Throughout this document, values are a machine-learned model's estimates of what the named functional would produce, not calculations or measurements. Some random noise has been added.

The surrogate DFT-HSE06 functional places the stepwise interstitial binding energy for a single Bi4V defect in diamond-cubic germanium (No. 227) with an extra Cr atom between lattice sites attached (remark: all defects neutral) at about 0.5 eV.
Next is an interstitial nitrogen atom next to an interstitial vanadium atom in diamond-cubic Ge, where surrogate DFT-HSE06 puts the binding energy (positive if bound) for neutral defects at 2.4 eV.
Surrogate DFT-r2SCAN segregation energy (minimum dopant energy over interface sites minus its energy within the semiconductor) for interstitial Pd located at the Ge (111)/ScIr2 boundary (remark: an idealized interface): -2.6 eV.
If you need the complex binding energy (energy cost of separating the pair) for neutral pair from neutral constituents for Bi on Ga's site next to Nb on In's site in InGaZnO4 (P2/m, an ordered alloy), surrogate DFT-HSE06 gives 1.01 eV.
The surrogate DFT-r2SCAN value of the relaxed film-substrate work of separation for Ta (110) in contact with AlF3 (01-12) (rhombohedral trifluoride structure) across an interface containing B at 0.58 monolayer coverage (remark: not checked against measurements) is about 0.4 J/m².
Note on Bi (arsenic type) on Si (001) with one O atom in an interstitial position at the interface (remark: an idealized interface): segregation energy (energy change on moving the dopant from inside the semiconductor to its most stable interface site) with surrogate DFT-r2SCAN is -0.5 eV.
Checked the surrogate DFT-r2SCAN segregation energy (dopant energy at the best interface site minus that inside the semiconductor) for a single In atom replacing Ge at the plane of contact between NiAs and Ge (001) (remark: an idealized interface) and got -0.9 eV.
Turning to the Sr-Zn pair (Sr_Si–Zn_Ge) in zinc-blende Si0.5Ge0.5 (compositionally ordered alloy), the surrogate DFT-HSE06 pairing energy (positive if bound) for neutral pair from neutral constituents amounts to 1.5 eV.
Note that the surrogate DFT-HSE06 binding energy of the complex (positive if bound) for neutral pair from neutral constituents for In on W's site next to interstitial Zn in 2H-WSe2 (P63/mmc) is 1.5 eV.
